Machine-learning estimates, not calculations

When Cl_F–V_F pair with charge +1 in CaF2 in Fm-3m (fluorite-type) is calculated with ML-r2SCAN, the activation energy for migration is 1.88 eV.